| Formula | Method | Result |
|---|---|---|
| In0.5Ga0.5P/In0.25Al0.75As0.375P0.625 on GaAs(001) | ML-HSE06 with spin–orbit coupling | predicted band gap of In₀.₂₅Al₀.₇₅As₀.₃₇₅P₀.₆₂₅ 2.0 eV |
| Si₁₋ₓGeₓ (x = 0.28125)/Si₁₋ₓGeₓ (x = 0.40625) heterojunction, (001) orientation, at the in-plane lattice constant of Ge | ML-HSE06 with spin–orbit coupling | predicted band gap of Si₀.₅₉₃₇₅Ge₀.₄₀₆₂₅ 0.60 eV |